A fitted model's guesses for materials that may not exist (not calculations)

We ran ML-DFT (r2SCAN) on F$_{7}$GeLa (P2$_{1}$/c) and found that its electron effective mass along c is 15 mₑ.

When NaCsGeCl6 (P312) is calculated with ML-r2SCAN+U+rVV10, the electron effective mass along c is 1.6 mₑ.

We ran ML-r2SCAN+rVV10 on AgGa$_{2}$SbTe$_{2}$ (I$\bar{4}$m2) and found that its electron effective mass along c is 0.06 mₑ.

When AlCuS$_{5}$Y$_{2}$ (Cmc2$_{1}$) is calculated with ML-DFT (r2SCAN), the electron effective mass along c is 1.0 mₑ.